Machine-learning estimates (not calculations).

FePt3Zr4 (Imm2, No. 44) by ML-r²SCAN => plasma frequency 2.79 eV
Sc2AlSb3O12 (P21/c) by ML-HSE06 => electronic permittivity 3.85
Cs2K5Mo3O13 (P2/c, No. 13) by ML-r²SCAN+U => shear modulus 10.9 GPa
crystalline Zr3Al on amorphous Al2O3 with 4.5 O/nm² between them by ML-r²SCAN (remark: a learned potential made the glass) => unrelaxed work of separation 2.76 J/m²
KO4Sc2 (0001) (R-3m, No. 166) by ML-r²SCAN => surface energy 0.40 J/m2
MnS4SrY (P-1, No. 2) by ML-HSE06 => predicted band gap 1.44 eV
Zr3Au on InAs(110) by ML-r²SCAN with HSE06 band edges (remark: this method failed a lab check) => electron barrier -0.45 eV
In8Sc3Sr9Zn4 (P-3, No. 147) by ML-r²SCAN => predicted band gap 0.00 eV
amorphous Ga17Ge11Sb14Se58 by an ML model of a learned potential => density 4.85 g/cm³
Sn0.03125Si0.96875/Al0.3125Ga0.6875As0.625P0.375 heterostructure grown on Ge(001) by ML-HSE06 + spin-orbit coupling (remark: this method failed a lab check) => hole barrier from the first layer into the second 0.21 eV
CuMgO2 (I41/amd, No. 141) by ML-r²SCAN => mean electron mass 2.42 m_e
Rb2Se3 (Cmc21) by ML-r²SCAN => static permittivity 7.7
C15 MgCu2(100)/tetragonal ZrO2(101) stack by ML-r²SCAN+rVV10 with HSE06 band edges (remark: this method failed a lab check) => electron barrier 1.25 eV
Hf3Lu4O12 (P-1, No. 2), Si_Hf center by ML-r²SCAN with HSE06 band edges (remark: further charges may be stable) => transition level above valence band (0/-1) 5.18 eV
Ca2La2Rh (101) (P4/mmm, No. 123) by ML-r²SCAN => surface energy 0.65 J/m2
Pd(111) on SrHfO3(001) (orthorhombic perovskite structure) by ML-r²SCAN+rVV10 (remark: this method failed a lab check) => work of separation 1.41 J/m²